Estimates from a network trained on simulations for possibly hypothetical materials (not first-principles results):

* Fm-3m NbC (100) deposited on P6/mmm NdGa2 (10-11): ML-r²SCAN+rVV10 (remark: this method failed a lab check) work of separation 1.71 J/m²